ML-r²SCAN predicts that Ca2YMg21Ga2 [Pmn21] has a ⟨ε2^inter⟩ (800–2500 nm) of 72.1.
ML-r²SCAN predicts that HfPd12In3 [P4/mmm] has a ⟨ε2^inter⟩ (800–2500 nm) of 31.7.
ML-r²SCAN gives Ca5NiCu4 [P4/mmm] a ⟨ε2^inter⟩ (800–2500 nm) of 17.3.
ML-r²SCAN gives Y2NbPt4Zn3 [P-4m2] a ⟨ε2^inter⟩ (800–2500 nm) of 41.0.
ML-r²SCAN gives SrYIr6 [P4/mmm] a ⟨ε2^inter⟩ (800–2500 nm) of 58.0.
ML-r²SCAN predicts that MnAl2Ge [Cmcm] has a ⟨ε2^inter⟩ (800–2500 nm) of 24.8.
ML-r²SCAN predicts that Ni5AuP2 [Immm] has a ⟨ε2^inter⟩ (800–2500 nm) of 39.7.
ML-r²SCAN predicts that CoZn2Ga [Cmmm] has a ⟨ε2^inter⟩ (800–2500 nm) of 26.6.
ML-r²SCAN predicts that Mg2V5 [R-3m] has a ⟨ε2^inter⟩ (800–2500 nm) of 47.5.
ML-r²SCAN gives La3UTe4 [Cmmm] a ⟨ε2^inter⟩ (800–2500 nm) of 11.2.
ML-r²SCAN gives Eu2AgRu3Ge4 [P-4m2] a ⟨ε2^inter⟩ (800–2500 nm) of 33.8.
ML-r²SCAN predicts that Ba3Sr5Ag3PdAu [P-3] has a ⟨ε2^inter⟩ (800–2500 nm) of 30.8.
ML-r²SCAN predicts that Sc3Tl4Cu8O3 [Pba2] has a ⟨ε2^inter⟩ (800–2500 nm) of 30.6.
ML-r²SCAN gives Zr4Fe7Si [R-3m] a ⟨ε2^inter⟩ (800–2500 nm) of 43.6.
ML-r²SCAN predicts that Ta3Ti8Po2Br4N [I-4m2] has a ⟨ε2^inter⟩ (800–2500 nm) of 21.4.
ML-r²SCAN predicts that Pd4CdSi3 [Pmn21] has a ⟨ε2^inter⟩ (800–2500 nm) of 32.1.
ML-r²SCAN predicts that Y4MgRh5 [P4/mmm] has a ⟨ε2^inter⟩ (800–2500 nm) of 37.9.
ML-r²SCAN gives Co5Al [Cmmm] a ⟨ε2^inter⟩ (800–2500 nm) of 40.8.
ML-r²SCAN predicts that MnAg2Rh3Au2 [P4] has a ⟨ε2^inter⟩ (800–2500 nm) of 55.0.
ML-r²SCAN gives La3Zn4Ge4 [Immm] a ⟨ε2^inter⟩ (800–2500 nm) of 24.5.
ML-r²SCAN gives LaYMg8Zn10 [R3] a ⟨ε2^inter⟩ (800–2500 nm) of 68.8.
ML-r²SCAN gives La4Ir5Pt [C2/m] a ⟨ε2^inter⟩ (800–2500 nm) of 40.7.
ML-r²SCAN gives Ti5ScMg6 [Cm] a ⟨ε2^inter⟩ (800–2500 nm) of 39.9.
ML-r²SCAN gives Nb5BiB2 [I4/mcm] a ⟨ε2^inter⟩ (800–2500 nm) of 43.2.
ML-r²SCAN predicts that Y8Ga2In [C2/m] has a ⟨ε2^inter⟩ (800–2500 nm) of 35.5.
ML-r²SCAN gives AuIrPd [Imm2] a ⟨ε2^inter⟩ (800–2500 nm) of 77.2.
ML-r²SCAN gives NdZn2Si2 [I4/mmm] a ⟨ε2^inter⟩ (800–2500 nm) of 28.4.
ML-r²SCAN gives CaCoIrIn [F-43m] a ⟨ε2^inter⟩ (800–2500 nm) of 38.8.
ML-r²SCAN gives Mg3Bi2ScTe6 [C2/m] a ⟨ε2^inter⟩ (800–2500 nm) of 3.8.
ML-r²SCAN predicts that InRuGe [P4/nmm] has a ⟨ε2^inter⟩ (800–2500 nm) of 11.8.
ML-r²SCAN gives YRu2RhGa4 [R-3m] a ⟨ε2^inter⟩ (800–2500 nm) of 27.3.
ML-r²SCAN gives Y4Zr12In4Ga [R-3m] a ⟨ε2^inter⟩ (800–2500 nm) of 43.3.